Approximate values from a learned model for known or invented materials (not simulated directly).

When AgBa$_{2}$Li$_{3}$Te$_{4}$ (Pmc2$_{1}$) is calculated with ML-r²SCAN, the formation energy is -1.4 eV per atom.
We ran ML-HSE06 on Mo$_{30}$In$_{3}$Mn$_{2}$S$_{40}$ (P1) and found that its estimated band gap is 0.2 eV.
We ran ML-r2SCAN with hybrid band edges on an a-Sr$_{0.6}$Ga$_{0.4}$O$_{0.73}$N$_{0.31}$ gate dielectric on GaSb (remark: a learned potential made the glass; this method failed a lab check) and found that its electron barrier is 0.9 eV.
We ran ML-r²SCAN on the (10$\bar{1}$0) surface plane of CaCu$_{2}$BaSi$_{2}$O$_{8}$ (P$\bar{3}$m1) (from the bulk band edges) and found that its ionization energy is 5.4 eV.
When InZnMg$_{3}$ (P1) is calculated with ML-r²SCAN, the estimated band gap is 0.0 eV.
When the point defect $\mathrm{O_{As}}$ in RaAs$_{8}$ (P$\bar{1}$) (under the most favorable growth conditions for the defect) is calculated with ML-r2SCAN with HSE06 band edges (remark: further charges may be stable), the formation energy with Fermi level in mid gap is 1.7 eV.
When non-crystalline S$_{29}$Se$_{23}$Sn$_{48}$ is calculated with ML-r2SCAN with HSE06's shift (remark: a learned potential made the glass; this method failed a lab check), the estimated Tauc gap is 0.9 eV.
We ran ML-r2SCAN+rVV10 with HSE06 band edges on a cubic LaS(100) contact to monoclinic Y$_{2}$Si$_{2}$O$_{7}$(110) (remark: this method failed a lab check) and found that its electron barrier is 1.1 eV.
We ran ML-r2SCAN+rVV10 on non-crystalline Zn$_{0.5}$In$_{0.35}$Sn$_{0.15}$O$_{1.325}$ (remark: a learned potential made the glass) and found that its formation energy is -1.7 eV/atom.
We ran ML-HSE06+SOC on the Ga$_{0.1875}$Al$_{0.8125}$P–AlAs heterointerface on a (110) GaP substrate (remark: this method failed a lab check) and found that its hole barrier from the first layer into the second is -0.7 eV.
We ran ML-r2SCAN with HSE06 band edges on O vacancy in Ga2O3 (Pna21) (remark: further charges may be stable) and found that its transition level above valence band (+1/0) is 3.5 eV.
When the Sr(001)/Mo$_{2}$B(101) (CuAl2 type) interface is calculated with ML-r2SCAN+rVV10 (remark: this method failed a lab check), the work of separation is 2.0 J/m².
When Li$_{2}$Sb$_{4}$O$_{11}$ (C2/c) is calculated with ML-r²SCAN, the hole mass is 5 m_e.
We ran ML-r²SCAN on the (103) surface plane of La$_{3}$Sb$_{2}$S (Immm) and found that its work function is 3.1 eV.
We ran ML-r2SCAN+rVV10 on the (10$\bar{1}$) surface plane of B$_{2}$GeSe$_{4}$ (C2/m) (from the bulk band edges) and found that its ionization energy is 4.9 eV.
When S migration by the interstitial mechanism in BaY2ZnS5 (I4/mcm) (path: the easiest) is calculated with ML-HSE06 on a learned potential's paths, the migration barrier is 0.3 eV.
When ZnMgSrBaO$_{4}$ (Cm) is calculated with ML-r2SCANh, the estimated band gap is 4.2 eV.
When the β-Ga$_{2}$O$_{3}$–β-Ga$_{1.75}$Al$_{0.25}$O$_{3}$ heterointerface on a (010) β-In$_{0.25}$Ga$_{1.75}$O$_{3}$ substrate is calculated with an ML model of a dielectric-dependent hybrid+SOC (remark: this method failed a lab check), the electron barrier from the first layer into the second is 0.2 eV.
When the Ba$_{3}$N–a-SiO$_{2}$ interface is calculated with ML-r²SCAN (remark: a learned potential made the glass; this method failed a lab check), the effective work function is 2.8 eV.
When the V$_{3}$Co–a-SiO$_{2}$ interface is calculated with ML-r²SCAN (remark: a learned potential made the glass; this method failed a lab check), the effective work function is 4.0 eV.
When BL AlS$_{2}$ is calculated with ML-r2SCAN+rVV10 (remark: this method failed a lab check), the work of separation is 0.28 J/m².
We ran ML-HSE06 on non-crystalline Sr$_{0.38}$Si$_{0.35}$Al$_{0.27}$O$_{x}$N$_{y}$ (N/(N+O) = 0.26) (remark: a learned potential made the glass) and found that its estimated gap with tail states is 3.9 eV.
When the (20$\bar{1}$) surface plane of Zn$_{3}$AgCa$_{3}$ (C2/m) is calculated with an ML model of the study of adsorption in HSE06 (starting from r2SCAN's structures), the adsorption energy of S by HSE06 is -2.6 eV.
When MgCa$_{3}$SiO$_{6}$ (R$\bar{3}$c) is calculated with ML-HSE06, the estimated band gap is 6.3 eV.